These calculated values have been blurred a little, so none is exact

When an Al_Ge-P_Ge pair in diamond-cubic Ge (space group #227) is calculated with approximate HSE06 hybrid DFT, the binding energy (energy cost of separating the pair) for Al_Ge (q = -1) + P_Ge (q = +1) ⇌ (Al_Ge–P_Ge) (q = 0) is 0.66 eV.